ML-r2SCAN+rVV10 gives (C4N2S6F4)(AsF6)2 (space group P-1, No. 2) a hole eff. mass (c direction) of 4.0 m_e.
ML-r²SCAN gives RbZnFeF6 (space group P312) a hole eff. mass (c direction) of 34 m_e.
ML-r²SCAN gives EuCoCl4 (space group Pnma, No. 62) a hole eff. mass (c direction) of 49 m_e.
ML-r²SCAN predicts that TiNb(AsO4)3 (space group R3c) has a hole eff. mass (c direction) of 5.9 m_e.